Estimated by a model fitted to DFT

[estimated HSE06] 4H-SiC, Bi on C's site next to Mg on Si's site: binding energy, neutral complex from neutral partners = 4.12 eV
[estimated HSE06] sapphire (Al2O3), As atom occupying an O site next to a C_i interstitial: pair binding energy (As_O(+1) + C_i(+2) → As_O–C_i(+3)) = 2.84 eV
[ML-predicted hybrid DFT (HSE06)] monoclinic HfO2, complex of an yttrium atom occupying a hafnium lattice site and a vanadium interstitial defect: binding energy E_b (Y_Hf′ + vanadium_i′ → (Y_Hf-vanadium_i)′′, positive if bound) = 0 eV
[estimated HSE06] wurtzite GaN, Ge at a Ga site beside a Ca atom occupying a Ga site: neutral-state association energy = 3.27 eV
[ML-predicted HSE06] rock-salt MgO, Ga on Mg's site next to K on Mg's site: binding energy for Ga_Mg(+1) + K_Mg(-1) → Ga_Mg–K_Mg(0) = 0.61 eV
[ML-predicted HSE06] anatase TiO2, complex of Re in place of one Ti atom and S in place of one O atom: binding energy for E_F pinned at the host's own trapped hole's level = -4.75 eV
[estimated HSE06] diamond cubic Si (Fd-3m), Ga_Si-Pd_Si complex: complex binding energy, Ga_Si(-1) + Pd_Si(0) → Ga_Si–Pd_Si(-1) = 0.38 eV
[ML-HSE] zinc-blende GaAs, complex of copper substituting for gallium and a vanadium interstitial defect: binding energy (positive if they attract) (Cu_Ga(-1) + vanadium_i(+2) → Cu_Ga–vanadium_i(+1)) = 1.26 eV
[ML-HSE06] monoclinic ZrO2 (P21/c), magnesium atom occupying a zirconium site paired with a nitrogen atom at an interstitial site: binding energy for Mg_Zr(-2) + N_i(-2) → Mg_Zr–N_i(-4) = -0.62 eV
[ML-predicted HSE06] h-BN, complex of Li at an interstitial site and the O-on-N substitution at nearest-neighbour separation: binding energy of the neutral pair = 2.17 eV